Machine-learning estimates, not calculations

L12 Ni$_{3}$Si(100)/tetragonal Zr$_{3}$GeO$_{8}$(001) interface by ML-estimated r2SCAN+rVV10 (remark: this method failed a lab check: work of separation) => work of separation W$_{sep}$ 1.97 J/m^2
P-6m2 TaN(10-11) on Pmc21 AlGaN2(010) [wurtzite (10-10)] by ML-estimated r2SCAN+rVV10 (remark: this method failed a lab check: work of separation) => work of separation W$_{sep}$ 3.01 J/m^2
NaCl-type KH(110)/cubic NaCl(110) interface by ML-estimated r2SCAN+rVV10 => work of separation W$_{sep}$ 0.75 J/m^2
I4/mmm ZrAl3(001) on I-42d AgAlSe2(101) by ML-estimated r2SCAN+rVV10 (remark: this method failed a lab check: work of separation) => work of separation W$_{sep}$ 1.42 J/m^2